Estimates, from a fitted model

Columns: ML-estimated thermal conductivity [W/mK]; ML-estimated formation enthalpy [eV per atom]; ML-estimated linear thermal expansivity [ppm/°C]
AgPH6O6: 0.82 -1.3 23.3
Tl2Ge3: 7.3 0.08 17.8
Hg0.85TeZn0.15: 0.89 -0.21 5.7
O2Cl: 2.91 0.02 44.6
YSiPd: 13.2 -1.0 12.3
Hf3P4Pd3: 5.0 -1.1 10.4
PdSbTi: 3.09 -0.64 13.3
Gd2PSbO7: 1.87 -3.0 8.9
Eu4Dy12Ge11: 1.49 -0.9 12.4
In5Sb3Se3 (#25): 1.74 -0.38 8.1
RbGdCoSe3: 1.04 -1.4 19.4
InSb0.97As0.03: 8.5 -0.16 5.1
Zr5Al3Sn3Te17: 0.79 -0.77 13.8
BaBr1.88I0.12: 0.77 -2.6 33.1
Co0.82Sb0.18: 14.7 0.00 12.9
Sr(HS)2: 3.91 -1.1 17.0
LaBPt1.4Ag0.6 (#180): 10.0 -0.70 9.9
GaAs0.55Sb0.45: 12.5 -0.31 6.4
YbMoTaO6: 4.04 -3.0 6.5
LiYb4Sb3O14: 3.16 -2.8 8.6
AgYSeO: 1.73 -2.1 14.5
SrMgSiO4: 2.31 -3.3 10.3
Ba3MnAl8O17: 2.84 -3.3 6.9
As3Ru: 9.7 -0.35 8.1